Estimates, from a fitted model

# ML-estimated band gap [eV]; ML-estimated thermal conductivity κ [W/(m K)]; ML-estimated characteristic Debye temperature [K]
Rb2NaInCl6: 4.65 0.9 205
TlBr3: 2.18 0.43 104
Ag2CdGeTeSe3: 1.17 0.43 168
Mn0.5Zn0.5SiN2: 3.78 12 693
Fm-3m Cs2AgTbCl5.2F0.8: 4.94 0.40 168
Al5Hg4KS12: 2.74 0.8 214
Rb3Sb2F9: 5.13 0.8 195
ZrSnO4: 4.79 12 551
CH6BCl4N3: 5.07 1.3 235
K2NaIn0.7Ga0.3As2: 1.04 1.0 223
YVS8Se2: 1.35 1.3 211
Li2PbCl6: 3.08 0.9 184
Cs2Sn2Br3F3: 3.20 0.52 136
InAs0.52P0.48: 0.86 18 266
Sc2VPO8: 3.92 5.9 566
Te8C20O19: 2.57 2.7 199
CsFe(WO4)2 (P2/c, monoclinic): 2.37 2.1 263
In4SiSe4: 1.26 0.54 172
Ag7SbS6: 1.14 0.25 158
NbAs2Hg6Se9Br5: 1.86 0.38 133
IClO2: 3.57 1.2 173
SrBr1.9Cl0.1H2O: 5.88 0.8 220
Zn0.43Ni0.57WO4: 3.13 3.1 409
Mn0.9Zn0.1Ga2Se4: 2.53 2.7 238
Li4BaB2O6: 6.37 2.1 453
Sn0.45Ge0.55S: 1.37 1.0 242
BiBr0.93Cl0.07O: 2.76 0.9 169
Fe0.8Cr0.2OCl: 2.00 5.3 291
K3Sb2AsO11: 3.77 1.7 329
Rb2Mo2.85Se3S0.15O16: 3.14 1.4 276
Dy1.5Ho0.5O2Se: 3.25 4.8 335
Tl0.98K0.02Br: 2.81 0.48 122